# Values estimated by a neural network for possibly hypothetical materials (not simulated directly)

Within ML-r2SCAN+D3, glassy Ga0.14Sb0.21Se0.65 (remark: a learned potential made the glass) is found to have an estimated electronic gap not counting tail states of 1.3 eV.